Machine-learning estimates, not calculations

formula & functional & remark & work of separation [J/m²] \\
\hline
PtSi(100) [Pnma] on K$_3$Bi(0001) [P6$_3$/mmc] & ML-r2SCAN+rVV10 & this method failed a lab check: work of separation & 1.13 \\
Cmcm NbB(010) on P6/mmm HfB2(10-11) & ML-r2SCAN+rVV10 & - & 4.22 \\
W(110) in contact with V-terminated SrVO$_3$(001) (cubic perovskite type) & ML-r2SCAN+rVV10 & this method has passed no lab check, and failed one on pairs that react & 3.13 \\
R-3c Ni3C(01-12) on Fm-3m Au(110) & ML-r2SCAN+rVV10 & - & 3.21 \\
Pm-3m Cu3Au(100) on P63/mmc Ti3Al(10-10) & ML-r2SCAN+rVV10 & - & 3.86 \\
YNi$_2$(111) [Fd$\bar{3}$m] on Ga(100) [Cmce] & ML-r2SCAN+rVV10 & - & 3.31 \\
Pm-3m ScPt3(111) on P63mc AlN(11-20) & ML-r2SCAN+rVV10 & this method failed a lab check: work of separation & 2.45 \\
WN(10$\bar{1}$0) [P$\bar{6}$m2] on Pd$_{13}$Te$_3$(100) [Fd$\bar{3}$m] & ML-r2SCAN+rVV10 & - & 1.77 \\
LaRh$_2$(110) [Fd$\bar{3}$m] on Sr$_2$SnS$_4$(100) [Ama2] & ML-r2SCAN+rVV10 & this method failed a lab check: work of separation & 1.45 \\
P-31m Ta2N(11-2-1) on I41/amd Sn(100) & ML-r2SCAN+rVV10 & - & 2.41 \\
I4/mcm Fe2B(001) on I4/mmm In(110) & ML-r2SCAN+rVV10 & - & 2.51 \\
Ti$_3$O(0001) [P$\bar{3}$1c] on TmTl(100) [Pm$\bar{3}$m] & ML-r2SCAN+rVV10 & - & 3.37 \\
ThRh$_3$(100) [Pm$\bar{3}$m] on Cu$_2$GeTe$_3$(010) [Imm2] & ML-r2SCAN+rVV10 & - & 2.83 \\
TaB$_2$(10$\bar{1}$2) [P6/mmm] on SrS(100) [Fm$\bar{3}$m] & ML-r2SCAN+rVV10 & this method failed a lab check: work of separation & 1.37 \\
Mg(10$\bar{1}$0) [P6$_3$/mmc] on HfB$_{12}$(111) [Fm$\bar{3}$m] & ML-r2SCAN+rVV10 & - & 3.84 \\
Co$_2$MnAl(111) [Fm$\bar{3}$m] on Mo$_3$Si(100) [Pm$\bar{3}$n] & ML-r2SCAN+rVV10 & - & 4.86 \\